These calculated values have been blurred a little, so none is exact.

Applied to substitutional Sb on the As site at the AlAs/GaAs(001) interface (1.56×10¹⁴ per cm²), approximate r2SCAN meta-GGA gives the relative energy (As site in bulk-like GaAs vs. main interface site) as about -0.01 eV.
With exchange and correlation described by approximate HSE06 hybrid DFT, the pairing energy (isolated defects minus complex) for neutral defects for La on Zr's site next to Y on Zr's site in HfZrO4 (Pc, an ordered alloy) is about 0.96 eV.
Our approximate HSE06 hybrid DFT estimate of the pairing energy (isolated defects minus complex) for neutral defects for a defect pair of As on a lattice site and an interstitial H atom in germanium (Ge) is 1.55 eV.
Estimated vacancy formation energy for In migration by the vacancy mechanism in Ru (P63/mmc, hcp, on Ru's site, paired with a vacancy of Ru) (approximate r2SCAN meta-GGA): about 2.85 eV.
